# ML estimates for materials that may not exist (not first-principles results)

Cs₂ZrTe₂Se (C2/m) was studied in ML-r²SCAN+rVV10, where its cohesive energy equals 3.89 eV/atom. Within ML-r2SCAN, Al₈V₇Cu₂Mo₃ (Pmmm) is found to have a cohesive energy of 4.50 eV/atom. Within ML-r2SCAN, Zr₄Nb₂B₃As₃ (P1) is found to have a cohesive energy of 6.29 eV/atom. Ta₂MoRu₅B₂ (P4/mbm) was studied in ML-r2SCAN, where its cohesive energy equals 7.04 eV/atom. RuIr₂ (Fddd) was studied in ML-r2SCAN, where its cohesive energy equals 6.95 eV/atom. Within ML-r2SCAN, Ca₂ZrSnN₄ (P2/m) is found to have a cohesive energy of 5.18 eV/atom. Within ML-r²SCAN+rVV10, TePbSI₆ (R3̄m) is found to have a cohesive energy of 2.18 eV/atom. Nb₃Cr₂C (P4₁32) was studied in ML-r2SCAN, where its cohesive energy equals 5.85 eV/atom. Ir₂ZnGa (P4/mmm) was studied in ML-r2SCAN, where its cohesive energy equals 5.05 eV/atom. Zn₂In₂Te₅ (Cc) was studied in ML-r2SCAN, where its cohesive energy equals 2.64 eV/atom. Within ML-r2SCAN, Ga₅Te (Cmmm) is found to have a cohesive energy of 2.62 eV/atom. Within ML-r2SCAN, Ca₃AgZn₃ (C2/m) is found to have a cohesive energy of 2.19 eV/atom. Within ML-r2SCAN, Pt₂Pd₄In₃ (P3̄m1) is found to have a cohesive energy of 4.40 eV/atom. Ga₃AgSiS₇ (P6₃) was studied in ML-r2SCAN, where its cohesive energy equals 3.79 eV/atom. AuSb (Cmcm) was studied in ML-r2SCAN, where its cohesive energy equals 3.02 eV/atom. Within ML-r²SCAN+rVV10, MgZn4Se5 (Cmc21) is found to have a cohesive energy of 3.13 eV/atom. CaLaAg₆Bi₂Pd₂ (Amm2) was studied in ML-r2SCAN, where its cohesive energy equals 3.36 eV/atom. Ta₃FeB₅ (P6̄2m) was studied in ML-r2SCAN, where its cohesive energy equals 7.30 eV/atom. ZrCdB₂O₄ (Fm3̄m) was studied in ML-r2SCAN, where its cohesive energy equals 5.94 eV/atom. Within ML-r²SCAN+rVV10, (NH4)4HgCl6 (P4/mnc) is found to have a cohesive energy of 3.09 eV/atom. Within ML-r2SCAN, Nb₆AuAl (Pm3̄) is found to have a cohesive energy of 5.90 eV/atom. Within ML-r2SCAN, La₂NiFe₄Sn₂ (I4/mmm) is found to have a cohesive energy of 4.32 eV/atom. Within ML-r2SCAN, Ba₆MgAl (I4/mmm) is found to have a cohesive energy of 2.21 eV/atom. Within ML-r2SCAN, Cr3Nb(PO4)6 (R3) is found to have a cohesive energy of 5.41 eV/atom.